Rough figures, taken from calculations and perturbed at random.

Next is Na in the W matrix (T = 850 K), where approximate r2SCAN puts the minimum segregation energy at -1.1 eV.
The approximate HSE06 E_bind (neutral pair from neutral constituents, positive = bound) for a H(i)-Ge(Al) pair in wurtzite AlN is about 4.1 eV.
In the approximate r2SCAN description of Ta migration by the interstitial mechanism in SnO2 (P42/mnm, rutile, charge +5) (remark: r2SCAN's barrier changed by -0.42 eV from the smaller supercell to the larger, so it may not be converged in the cell's size; The lowest form's or the saddle's largest moves, in the smaller cell and then in HSE06, add up to over 0.8 Å, so HSE06's value is less sure), the upper limit on E_mig for 3D diffusion is about 1.93 eV.
System: In diffusing interstitially in α-quartz GeO2 (q = +1) (remark: The lowest form's or the saddle's largest moves, in the smaller cell and then in HSE06, add up to over 0.8 Å, so HSE06's value is less sure); functional: approximate r2SCAN; upper limit on E_mig for 3D diffusion: about 1.66 eV.
With approximate HSE06, the dopant energy at the interface relative to that in bulk Al0.5Ga0.5As for Bi in place of As at the interface of Al0.5Ga0.5As on GaAs(001) (1.56×10¹⁴ per cm²) is about -0.2 eV.
